Q: What does ML-r2SCAN+rVV10 give for a bilayer of PbAs$_2$I$_4$ (remark: this method failed a lab check)?
A: The work of adhesion (W$_{ad}$) is 0.225 J m⁻².

Q: What does ML-r2SCAN+rVV10 give for amorphous Lu82Se18 oxide (remark: a learned potential made the glass)?
A: The volumetric mass density is 8.46 g/cm^3.

Q: What does ML-DFT (r2SCAN) give for Ca2ZrTiSi2O10 (P-1)?
A: The ΔH$_f$ is -3.38 eV per atom.

Task: estimate the ML-r2SCAN+rVV10 result for 1L-PtTe$_2$ supported on Ni(111).
Answer: unrelaxed separation energy per unit area 1.68 J m⁻²

Task: estimate the ML-r2SCAN+rVV10 result for the (100) surface of Cs2Te3 (Pnma) (from the bulk band edges).
Answer: VBM depth below vacuum 4.22 eV

Task: estimate the ML-hybrid DFT (HSE06) result for Fe1 Hf2 Pt8 Rh13 Si2 (No. 123).
Answer: predicted VBM–CBM gap 0.00 eV

Q: What does ML-r2SCAN+rVV10 give for amorphous Bi45Zr32Hf23 oxynitride with 20% N (remark: a learned potential made the glass)?
A: The formation energy is -2.42 eV per atom.

Task: estimate the ML-hybrid DFT (HSE06) result for Cr1 S3 Sb1(001) (No. 11) (from the bulk band edges).
Answer: VBM depth below vacuum 5.63 eV

Q: What does ML-DFT (r2SCAN) give for Dy1 O3 Rb3(10$\bar{1}$1) (No. 148)?
A: The surface formation energy is 0.33 J m⁻².

Task: estimate the ML-DFT (r2SCAN) result for Ca3 Hg1 O4 (No. 148) (temperature: 300).
Answer: average LTC at 300 K excluding isotope scattering, from r2SCAN Boltzmann transport calculations 3.5 W m-1 K-1

Q: What does ML-DFT (r2SCAN) give for O16 Pb1 Sn7 (No. 65) (temperature: 300)?
A: The average LTC at 300 K excluding isotope scattering, from r2SCAN Boltzmann transport calculations is 27.9 W m-1 K-1.

Task: estimate the ML-r2SCAN+rVV10 result for Al1 Ba1 In1 Se2 Te2 (No. 5).
Answer: CBM effective mass 0.45 m₀